{"formula": "CsYSc₄Zr₂N₈", "sg": "#166", "xc": "ML-r2SCAN", "ε_elec from r2SCAN": 9}
{"formula": "Ba₅NbN₅", "sg": "#57", "xc": "ML-r2SCAN", "isotope-pure κph at T = 300 K, averaged over directions (BTE, r2SCAN) [W/mK]": 1.3}
{"formula": "Cu3Mo2O8(TeO3)", "sg": "C2/m", "case": "(11-1) surface, from the bulk band edges", "xc": "ML-r²SCAN+U", "VBM depth below vacuum [eV]": 7.2}
{"formula": "Ba–Y metallic glass (67 at.% Ba and 33 at.% Y)", "xc": "ML-r2SCAN", "remark": "a learned potential made the glass; the modulus is about 15% above a fully relaxed glass's", "Young's modulus [GPa]": 17}